Estimates from a network trained on simulations for known or invented materials:

compound	space group	case	functional	remark	result
amorphous Hf60N35Zr5 oxide	-	-	ML-r2SCAN	a learned potential made the glass	DC dielectric constant 16.5
tetragonal ThC$_{2}$	I4/mmm, no. 139	-	ML-r2SCAN, quasi-harmonic to first order	-	r²SCAN orientation-averaged coefficient of linear thermal expansion at room temperature 7.4 10⁻⁶/K
InAsSb (12.5% Sb)/AlAsSb (93.75% Sb) heterojunction (substrate: In$_{0.2325}$Ga$_{0.7675}$As(001))	-	-	ML-HSE06+SOC	this method failed a lab check	band offset CBM(AlAs$_{0.0625}$Sb$_{0.9375}$) − CBM(InAs$_{0.875}$Sb$_{0.125}$) 0.80 eV
cubic Ca$_{6}$SnO$_{8}$	Fm$\bar{3}$m, no. 225	(211) surface	an ML model of the study of adsorption in HSE06 (starting from r2SCAN's structures)	-	adsorption energy E$_{ads}$ of H$_{2}$O calculated with the HSE06 hybrid functional -1.37 eV
Al$_{3}$Os/amorphous zirconia, interfacial oxygen 7 nm⁻²	-	-	ML-r2SCAN	a learned potential made the glass; this method failed a lab check	effective work function (EWF) 3.62 eV
trigonal InSeN$_{2}$	P3$_{1}$, no. 144	C$_\text{N}$	ML-HSE06	further charges may be stable	(0/1-) thermodynamic transition level above the valence band edge 0.65 eV
HfZn$_{2}$/boron phosphide (001) Schottky junction	-	-	ML-r2SCAN with HSE06 band edges	this method failed a lab check	Schottky barrier to the conduction band 1.01 eV
hexagonal SnSeS	P6$_{3}$mc, no. 186	(11$\bar{2}$2) surface	ML-r2SCAN+rVV10	-	E$_{vac}$ − E$_{VBM}$ 6.04 eV
rhombohedral Ti$_{3}$V$_{3}$GaSn	R3, no. 146	-	ML-r2SCAN	-	formation energy -0.25 eV per atom
Ga2NiGe	Fmmm	-	ML-r2SCAN	-	formation energy -0.08 eV per atom
film of lead(001) on B-type pentoxide-type tantalum pentoxide (111)	-	-	ML-r2SCAN+rVV10 with HSE06 band edges	-	Schottky barrier to the conduction band 0.87 eV
glassy Si$_{0.45}$Al$_{0.29}$Mg$_{0.26}$O$_{1.595}$	-	-	ML-r2SCAN+rVV10	a learned potential made the glass	modulus of elasticity in tension 97 GPa